Machine-learning estimates, not calculations

Q: What does ML-HSE06 give for Al at a site normally held by Ti immediately neighbouring substitutional La on the Ti site in anatase TiO2 (remark: shallow levels aren't counted)?
A: The thermodynamic charge transition level (-1/-2) from the valence band is 1.35 eV.